Surrogate-model predictions for possibly hypothetical materials (not first-principles results):

When Al6Zn6RhAu2 in P-6m2 is calculated with ML-r2SCAN meta-GGA, the density is 7.57 g/cm³.